Estimates, from a fitted model

# ML-estimated melting temperature [K]; ML-estimated thermal conductivity k [W/(m K)]; ML-estimated volume per atom [Å³]
RuBr$_{4}$O$_{12}$ (space group P-1, triclinic) = 462 2.08 15.4
InNdSe$_{3}$ = 1329 0.84 26
MnCl$_{1.4}$I$_{0.6}$ = 875 1.46 27
Pt$_{2}$Sm$_{2}$O$_{5}$ (space group P4$_{2}$/m, tetragonal) = 2000 3.87 13.3
Ba2ICl3 = 1096 0.97 32
Cu$_{3}$Ge$_{2}$I$_{10}$ = 599 0.94 34
Rh$_{3}$ZnI$_{11}$ = 692 0.75 34
Pb$_{2}$Cr$_{3}$Se$_{2}$ = 1155 2.04 21
Ni$_{0.999}$Tm$_{0.001}$MoO$_{4}$ = 1554 3.68 11.7
TiTe6S2Sb4 = 875 0.69 29
CsV4Zn4TcO18 = 1201 1.75 14.7
ZnNaCl$_{3}$ = 564 1.03 24
trichloramine = 192 1.58 25
BeAs2 = 1299 22.0 19.0
Cs$_{3}$SeH = 765 0.64 39
antimony pentabromide (space group P6$_{3}$/mmc, hexagonal) = 315 0.81 37
Gd$_{3}$Si$_{2}$ = 1869 2.27 25
NiCl = 815 13.1 17.9
Gd$_{5}$B$_{11}$O$_{24}$ = 1591 5.7 10.0
HgLi$_{2}$S$_{2}$ = 1055 1.77 19.7
AgNa$_{3}$C$_{7}$Se$_{3}$N$_{6}$ = 479 1.58 18.6
HfCa$_{4}$Ge$_{3}$ = 1658 2.30 26
Ce3Si = 1270 4.43 28
selenium monoxide (space group P2$_{1}$/c, monoclinic) = 495 3.56 18.7
Al$_{2}$Ni$_{3}$O$_{2}$ = 1569 18.0 10.6
CuBiP$_{2}$S$_{6}$ = 865 1.17 21
Ge0.05H1.95 = 39.5 2.84 12.1
hafnium phosphide = 2583 22.8 17.7
boron oxyfluoride = 448 7.7 11.2
zirconium tetrabromide = 593 0.93 33
Ti$_{1.9}$Mn$_{1.1}$ = 1594 14.2 15.0
InCl3 = 681 1.69 27